Predictions of a model fitted to DFT for known or invented materials (not first-principles results).

antifluorite Na₂O(111) on top of orthorhombic Sb₂S₃(100), coincidence cell 2 / ML-r2SCAN+rVV10 with HSE06 band edges / valence band offset of Na₂O with respect to Sb₂S₃ 0.5 eV
F-43m YPtSb(110) on P42/mnm ZnSb2O6(100) / ML-r2SCAN+rVV10 with HSE06 band edges / valence band offset of YPtSb with respect to ZnSb₂O₆ 3.4 eV